Estimates from a network trained on simulations for real and hypothetical materials (not calculations).

## amorphous La0.56Sn0.44O1.72
ML-r2SCAN+rVV10 results
remark: a learned potential made the glass
elastic modulus (E): 92 GPa

## Ni0.6Fe0.27Nb0.02B0.11 glass
ML-r2SCAN meta-GGA results
remark: a learned potential made the glass; the modulus is about 15% above a fully relaxed glass's
elastic modulus (E): 136 GPa

## amorphous Si0.69Ta0.31O2.16
ML-r2SCAN+rVV10 results
remark: a learned potential made the glass
elastic modulus (E): 68 GPa

## amorphous hafnium lutetium oxynitride (Lu/(Hf+Lu) = 0.24, N/(N+O) = 0.5)
ML-r2SCAN+rVV10 results
remark: a learned potential made the glass
elastic modulus (E): 153 GPa